None of the values below was calculated or measured; each is a machine-learned estimate of what the named method would yield. Some random noise has been added.

Within ML-predicted r2SCAN+rVV10, the relaxed interfacial work of separation for the In(101)/CrB-type VB(111) interface after the addition of 1.1e15 C atoms per square centimetre (remark: this method has passed no lab check, and failed one on pairs that react) comes to 0.6 J/m².
The ML-predicted r2SCAN prediction for the work of separation after relaxation of a layer of Pt(001) on a substrate of RuO2(100) (rutile structure) with O at a dose of 6.0e14 cm^-2 sandwiched between them (remark: not checked against measurements) is 1.6 J/m2.
Going by ML-predicted r2SCAN, the separation energy per unit area (after relaxation, impurity kept on the side that minimizes the energy) for Ag(001) on rock salt-type HfC(001) with N at 8.4 atoms per nm² where the two meet (remark: not checked against measurements) should be 0.9 J/m².
If you need the work of adhesion (energy per area to part the interface into relaxed surfaces, leaving the impurity where the energy is lower) for a layer of Nb(110) on a substrate of YB-ended aluminium diboride-type YB2(11-21) with N at a coverage of 1/4 ML sandwiched between them (remark: not checked against measurements), ML-predicted r2SCAN gives 2.9 J/m².
The ML-predicted r2SCAN result for the relaxed work of separation of Pd(111) on ZrO2(111) (baddeleyite structure) with Cl impurities at 3.0e14 cm⁻² trapped beneath the film (remark: not checked against measurements) is about 0.1 J/m².
